Approximate values: calculated results with some random noise added.

The predicted upper bound on the 3D migration barrier for Al interstitial migration in 4H-carborundum (1+ charge state), using approximate r²SCAN, is 1.5 eV.
Note that the approximate HSE06 charge-state transition level (+1/-1) under the CBM for a Si–N defect pair (Si_{Hf}–N_{O}) in ferroelectric orthorhombic hafnium(IV) oxide is 3.5 eV.
When monolayer PdS₂ supported on Bi(0001) is treated with approximate r²SCAN+rVV10, the unrelaxed work of separation W_sep is about 0.05 J m⁻².
Approximate HSE06 puts the charge-state transition level (+1/-1) referenced to the VBM for an O–Cl defect pair (Oᵢ–Cl_{O}) in monoclinic zirconium(IV) oxide (No. 14) at 2.4 eV.
Within the approximate HSE06 approximation, the pairing energy (Fermi energy at mid-gap, energy cost of separating the pair) for a Cd–Be defect pair (Cd_{Ga}–Be_{Ga}) in wurtzite gallium mononitride takes the value -0.35 eV.
Note on the Y–vacancy pair moving on the Al sublattice in θ-aluminum(III) oxide (3- charge state): migration energy barrier along the [0 1 0] direction with approximate HSE06 is about 3.3 eV.
For the maximum saddle-point energy of jumps in which the solute moves for Sn migration by the vacancy mechanism in GeO2 (P42/mnm, rutile, on Ge's site, paired with a vacancy of Ge, charge -4), the approximate HSE06 value is 2.80 eV.
For a C–Si defect pair (Cᵢ–Si_{C}) in cubic diamond (carbon), the pairing energy (Si_{C}⁰ + Cᵢ⁰ ⇌ (Si_{C}-Cᵢ)⁰, energy cost of separating the pair) at the approximate r²SCAN level of theory is about 1.73 eV.
With exchange and correlation described by approximate HSE06, the migration barrier in all three dimensions for Ca interstitial migration in rhombohedral lithium metatantalate (2+ charge state) (remark: In r2SCAN the search met a form with two or more host atoms on other elements' sites, 3.2 eV under the path's top) is 4.27 eV.
The value we adopt for the approximate r²SCAN+rVV10 with HSE06 band edges barrier height Φ_Bn of P41212 Ti5Si4(101) on Fm-3m Li3Sb(110) (remark: this method failed a lab check: a barrier's change between two metals on one substrate) is about 0.39 eV.
The approximate r²SCAN+rVV10 with HSE06 band edges number for the hole barrier from MgPSe₃ into GaS of a vertical GaS/MgPSe₃ heterostructure of monolayers (remark: this method failed a lab check: barrier for holes) is about 0.8 eV.
Approximate dielectric-dependent hybrid + SOC hole barrier from β-Al₀.₂₅Ga₁.₇₅O₃ into β-Al₀.₂₅In₀.₂₅Ga₁.₅O₃ for β-Al0.25Ga1.75O3/β-Al0.25In0.25Ga1.5O3 on β-Al0.25In0.25Ga1.5O3(001) (remark: this method failed a lab check: barrier for holes): 0.10 eV.
Density functional theory with approximate HSE06 puts the pairing energy (Fermi energy at the valence band edge, energy cost of separating the pair) for a Ta–P defect pair (Ta_{W}–P_{Se}) in 2H-tungsten(IV) selenide at -0.33 eV.
Next is the Sn/InAlAs₂(001) interface (remark: this method failed a lab check: a barrier's change between two contacts on one III–V crystal; this method failed a lab check: a barrier's change between two nitrides or other such compounds on Si or Ge), where approximate r²SCAN with HSE06 band edges puts the barrier height Φ_Bp at 1.34 eV.
Next is PdSe2 on MoTeS, where approximate r²SCAN+rVV10 with HSE06 band edges puts the electron barrier from MoTeS into PdSe₂ at 1.26 eV.
In the approximate r²SCAN description of the S–vacancy pair moving on the O sublattice in polar orthorhombic hafnium(IV) oxide (neutral charge state) (remark: At the highest saddle the closed shell isn't the lowest electronic state), the maximum saddle-point energy of jumps in which the solute moves is about 2.0 eV.
The metastable charge-state transition level (+2/+1) referenced to the VBM for C on O's site next to interstitial H in α-Al2O3 (R-3c), according to approximate r²SCAN, is 1.1 eV.
Modelling PdS2 on WSe2 (remark: this method failed a lab check: barrier for holes) with approximate r²SCAN+rVV10 with HSE06 band edges, one finds that the hole barrier from WSe₂ into PdS₂ is 1.1 eV.
